# Output of a DFT surrogate for known or invented materials

With ML-HSE06 hybrid DFT, we obtain for cubic AlMoF₆ (Fm-3m) an ε_inf of 2.09.
Calculations on the ZnSTe (Te fraction 0.5)/Zn₀.₁₂₅Mg₀.₈₇₅S₀.₉₃₇₅Te₀.₀₆₂₅ heterojunction on a (001) AlP substrate with ML-HSE06+SOC (remark: this method failed a lab check) yield a CBM of Zn₀.₁₂₅Mg₀.₈₇₅S₀.₉₃₇₅Te₀.₀₆₂₅ relative to ZnS₀.₅Te₀.₅ of -0.05 eV.
Calculations on Cs4Rb8Ba2SrCl18 (C2/m) with ML-HSE06 hybrid DFT yield an estimated energy gap of 6.25 eV.
Calculations on cubic ScPa₄Zn₃Tc₈ (Fm-3m) with ML-r²SCAN+rVV10 yield a bulk elastic modulus of 186 GPa.
With ML-r²SCAN+rVV10, we obtain for tetragonal SnSe (tin monoselenide) (P4/m) a hole eff. mass of 0.57 m0.
Calculations on LiPuBr5 (C2/c) with ML-r²SCAN+U yield a hole eff. mass of 3.4 m0.
With ML-r²SCAN+rVV10, we obtain for the Al–Zn antisite pair in rhombohedral ZnAl₄Sb₄Se (R3m) (charge: 0) a close anti-site pair energy of 0.35 eV.
With ML-r²SCAN+rVV10, we obtain for amorphous Si18Te30Se52 (remark: a learned potential made the glass) a mass per unit volume of 4.25 g/cm³.
Calculations on Ti4Nb2In10Ni9As2 (Cmm2) with ML-r2SCAN meta-GGA yield an electron-phonon resistivity at 300 K of 68 uOhm cm.
With an ML model of the study of adsorption in HSE06 (starting from r²SCAN's structures), we obtain for a (010) slab of monoclinic CaZn₃O₄ (Cm) a DFT-HSE06 adsorption energy of atomic chlorine of 0.15 eV.
With ML-r2SCAN meta-GGA, we obtain for tetragonal Tm₂VO₄(AsO₄) (I-4m2) a direction-averaged phonon thermal conductivity of the isotopically pure crystal at 300 K from the Boltzmann transport equation with r2SCAN of 7.4 W/(m K).
With ML-r2SCAN meta-GGA, we obtain for tetragonal Ti₂PdPt₉ (P4/mmm) a ΔH_f of -0.66 eV atom⁻¹.
Calculations on monoclinic Sr₄CaHg₃Te₄Se₄ (P2₁) (temperature: 300) with ML-r2SCAN meta-GGA yield a direction-averaged phonon thermal conductivity of the isotopically pure crystal at 300 K from the Boltzmann transport equation with r2SCAN of 0.49 W/(m K).
Calculations on a neutral sulfur vacancy in monoclinic LiScHfPdS₆ (C2) (S-rich) with ML-r²SCAN+rVV10 yield a formation enthalpy of 1.22 eV.
Calculations on glassy Bi-Al-Ta-O (cation ratio Bi:Al:Ta = 57:38:5) with ML-r²SCAN+rVV10 (remark: a learned potential made the glass) yield a mass per unit volume of 7.03 g/cm³.
Calculations on monoclinic BeGe₂O₄(OH)₂·2H₂O (P2₁/c) with ML-r2SCAN meta-GGA yield an electron effective mass m* of 0.49 m0.
Calculations on the Zr(0001)–Nb₂O₅(110) interface with ML-r²SCAN+rVV10 with HSE06 band edges yield a Schottky barrier to the conduction band of 0.30 eV.
Calculations on a (100) slab of monoclinic Zr₃Fe₄W₃N₅ (C2/m) with ML-r2SCAN meta-GGA yield a surface energy per unit area of 2.29 J m⁻².
With ML-r2SCAN meta-GGA, we obtain for rhombohedral Na₂LiUSe₄ (R-3m) a hole eff. mass of 3.4 m0.
Calculations on an oxygen vacancy in orthorhombic KSr₄(ScO₃)₃ (Ama2) with ML-HSE06 hybrid DFT (remark: further charges may be stable) yield a (0/1−) acceptor level above the valence band of 4.78 eV.
Calculations on Mg on Cu's site in Cu3VTe4 (P-43m) with ML-r²SCAN+rVV10 with HSE06 band edges (remark: further charges may be stable) yield a (1+/0) donor level above the valence band of 0.44 eV.
Calculations on a (010) slab of orthorhombic ordered Sn₀.₅Ge₀.₅O₂ (Cmmm) (from the bulk band edges) with ML-HSE06 hybrid DFT yield an ionisation energy of 8.98 eV.
With ML-r²SCAN+rVV10, we obtain for the Bi(0001)–MgF₂(100) interface (remark: this method failed a lab check) an interface separation energy of 0.19 J m⁻².
Calculations on orthorhombic Y₄InN₃ (Cmcm) with ML-PBEsol+SOC yield an electron-phonon resistivity at 300 K of 38.2 uOhm cm.